Machine-learning estimates, not calculations

surrogate HSE06 predicts that an Al_Mg substitution next to Se replacing an O atom in periclase (MgO) has a reaction energy gain for Al_Mg(+1) + Se_O(+1) → Al_Mg–Se_O(+2) of -0.23 eV.

surrogate HSE06 gives a complex of Re on the Ti site and a Cr interstitial in rutile TiO2 a binding energy of the pair in charge state +4 of 0.01 eV.

ML-predicted HSE06 predicts that the Fe-on-Zn substitution adjacent to one As atom in place of a host In atom in InGaZnO4 [P2/m] (an ordered alloy) has a binding energy (positive if they attract) (between neutral defects) of 0.12 eV.

ML-predicted HSE06 hybrid DFT predicts that a substitutional sulfur dopant paired with a vanadium interstitial defect in Si has a pair binding energy for neutral defects (isolated defects minus complex) of 1.65 eV.

ML-estimated HSE06 predicts that La substituting for Zr with one Re atom in place of a host Zr atom as its nearest neighbour in HfZrO4 [Pc] (an ordered alloy) has an energy lowering upon pairing, La_Zr(-1) + Re_Zr(+2) → La_Zr–Re_Zr(+1) of 0.48 eV.

ML-HSE06 gives the Ga_Zr-P_O complex in monoclinic ZrO2 a binding energy of the complex formed via Ga_Zr(-1) + P_O(-1) → Ga_Zr–P_O(-2) of 0.79 eV.

estimated HSE06 gives a complex of an Al_Mo substitution and a beryllium interstitial in bulk 2H-MoS2 a binding energy (positive if they attract) (Fermi level at the valence band's top) of 1.65 eV.

surrogate HSE06 predicts that a complex of a H atom at an interstitial site and a Na interstitial in wurtzite AlN has an energy released by the reaction H_i(+1) + Na_i(+1) → H_i–Na_i(+2) of -0.3 eV.

estimated HSE06 predicts that the Fe interstitial next to a vacancy on the N sublattice in Si2N2O [Cmc21] has a binding energy (attraction positive) for v_N(0) + Fe_i(0) → v_N–Fe_i(0) of 2.79 eV.

ML-HSE06 predicts that a F_N substitution paired with interstitial O in wurtzite GaN [P63mc] has a binding energy (positive if they attract) (Fermi level at the conduction band's bottom) of 3.28 eV.

ML-estimated HSE06 predicts that one Li atom in an interstitial position with one Mg atom in place of a host C atom as its nearest neighbour in diamond has a binding energy (positive if they attract) (Mg_C(0) + Li_i(+1) → Mg_C–Li_i(+1)) of 2.72 eV.

ML-estimated HSE06 gives the 1NN complex of P occupying one Si site with a vacancy left by a missing C atom in 4H-SiC an energy gain upon P_Si(+1) + v_C(-2) → P_Si–v_C(-1) of 2.44 eV.

ML-HSE06 predicts that the nearest-neighbour pair of a single W atom replacing Sn and the Nb_Sn substitutional defect in cassiterite (SnO2) has a defect-pair binding energy for Nb_Sn(+1) + W_Sn(+1) → Nb_Sn–W_Sn(+2) of -0.21 eV.

ML-HSE06 predicts that substitutional Ge on the Ga site as a nearest neighbour of one Al atom in place of a host Ga atom in zinc-blende GaAs [F-43m] has a complex binding energy with E_F at the conduction band's bottom of -0.02 eV.

surrogate HSE06 predicts that Nb occupying one In site paired with interstitial N at nearest-neighbour distance in bixbyite In2O3 has a binding energy with pair and constituents neutral of 2.04 eV.

ML-HSE06 predicts that the W_Hf-W_Hf pair in monoclinic HfO2 [P21/c] has a binding energy in the neutral charge state of 0.17 eV.